Learned estimates of DFT results for possibly hypothetical materials (not first-principles results).

Crystal; Functional; Remark; Result
P212121 BaGeO3(001) on P63/mmc MoTe2(0001), fit 2; ML-r²SCAN+rVV10 with HSE06 band edges; -; barrier height for electrons going from MoTe2 to BaGeO3 2.46 eV
Cu2ZnSnS4(001) (I-4) with a La2O3(0001) (P-3m1) overlayer, fit 2; ML-r²SCAN+rVV10 with HSE06 band edges; -; barrier height for electrons going from Cu2ZnSnS4 to La2O3 2.06 eV
CaS(100) (Fm-3m) with a Ca4P2O(001) (I4/mmm) overlayer, fit 2; ML-r²SCAN+rVV10 with HSE06 band edges; -; barrier height for electrons going from CaS to Ca4P2O 0.10 eV
P-3m1 Er2O2Se(0001) on P-3m1 MgBr2(0001); ML-r²SCAN+rVV10 with HSE06 band edges; 4f levels left out; barrier height for electrons going from MgBr2 to Er2O2Se 1.04 eV
MoTe2(0001) (P6_3/mmc) with a Rb2CaH4(001) (I4/mmm) overlayer, fit 2; ML-r²SCAN+rVV10 with HSE06 band edges; -; barrier height for electrons going from MoTe2 to Rb2CaH4 3.09 eV
TeO2(100) (P4_12_12) with a BaCO3(001) (Pnma) overlayer; ML-r²SCAN+rVV10 with HSE06 band edges; -; barrier height for electrons going from TeO2 to BaCO3 2.05 eV
V2MoO8(010) (Cmm2) with a BAs(110) (F-43m) overlayer; ML-r²SCAN+rVV10 with HSE06 band edges; -; barrier height for electrons going from V2MoO8 to BAs 1.18 eV
Pmc21 AlGaN2(100) [wurtzite (11-20)] on P4mm BaTiO3(110); ML-r²SCAN+rVV10 with HSE06 band edges; -; barrier height for electrons going from BaTiO3 to AlGaN2 2.80 eV
CdP2(100) (Pna2_1) with an AlInAs2(100) (P-4m2) [zincblende (110)] overlayer; ML-r²SCAN+rVV10 with HSE06 band edges; -; barrier height for electrons going from CdP2 to AlInAs2 -0.46 eV
SiO2(01-11) (P3_221) with an Ag2O3(010) (Fdd2) overlayer; ML-r²SCAN+rVV10 with HSE06 band edges; -; barrier height for electrons going from SiO2 to Ag2O3 -4.84 eV
Pnma YF3(010) on F-43m CdS(111)A; ML-r²SCAN+rVV10 with HSE06 band edges; -; barrier height for electrons going from CdS to YF3 3.64 eV
P-3m1 Pr2O2Se(0001) on R-3m NaLuS2(10-14); ML-r²SCAN+rVV10 with HSE06 band edges; 4f levels left out; barrier height for electrons going from NaLuS2 to Pr2O2Se 0.00 eV
ZnSe(110) (F-43m) with a NiSi3P4(100) (I-42m) overlayer; ML-r²SCAN+rVV10 with HSE06 band edges; -; barrier height for electrons going from ZnSe to NiSi3P4 -0.23 eV
Ga2AsP(112) (P-4m2) [zincblende (110)] with an InAs(110) (F-43m) overlayer; ML-r²SCAN+rVV10 with HSE06 band edges; -; barrier height for electrons going from Ga2AsP to InAs -1.45 eV
GaPO4(0001) (P3_121) with a KInTe2(110) (I4/mcm) overlayer; ML-r²SCAN+rVV10 with HSE06 band edges; -; barrier height for electrons going from GaPO4 to KInTe2 -1.92 eV
Si(110) (Fd-3m) with a Th2N2Te(101) (I4/mmm) overlayer, fit 3; ML-r²SCAN+rVV10 with HSE06 band edges; -; barrier height for electrons going from Si to Th2N2Te 1.01 eV